Approximate values from a learned model for materials that may not exist (not simulated directly):

formula	symmetry	case	method	remark	result
Na20InGa3Cl8O12	R3	interstitial In	ML-hybrid DFT (HSE06)	further charges may be stable	transition level above valence band (+1/0) 3.8 eV
Co (0001) bonded to Sc-terminated aluminium diboride-structured ScB2 (11−21)	-	-	ML-r²SCAN+rVV10	this method failed a lab check	work of separation 2.8 J/m²
AgBe2AlS4	I-4	-	ML-r²SCAN, quasi-harmonic to first order	-	mean linear thermal expansion at 300 K by r2SCAN 7 10⁻⁶/K
CaTiO3 (010) (Pnma)/GeAsSe (001) (Pnna) interface	-	-	ML-r²SCAN+rVV10	this method failed a lab check	work of separation 0.5 J/m²